{"compound": "K5V2N5", "space_group": "No. 2", "method": "ML-r²SCAN", "electron band mass [mₑ]": 1.68}
{"compound": "MgPCo3O8", "space_group": "R3m", "method": "ML-r²SCAN+U", "electron band mass [mₑ]": 4.6}
{"compound": "Ba2PtSe", "space_group": "No. 166", "method": "ML-r²SCAN+rVV10", "electron band mass [mₑ]": 0.42}
{"compound": "Rb3K3CdBr8", "space_group": "No. 166", "method": "ML-r²SCAN+rVV10", "electron band mass [mₑ]": 0.53}
{"compound": "SbNSe", "space_group": "P21/c", "method": "ML-r²SCAN+rVV10", "electron band mass [mₑ]": 0.61}
{"compound": "RbH3Se2O8", "space_group": "No. 14", "method": "ML-r²SCAN", "electron band mass [mₑ]": 0.67}
{"compound": "La6CrGe2S14", "space_group": "No. 1", "method": "ML-r²SCAN", "electron band mass [mₑ]": 4.7}
{"compound": "Lu2CdSe4", "space_group": "Imma", "method": "ML-r²SCAN+rVV10", "electron band mass [mₑ]": 0.30}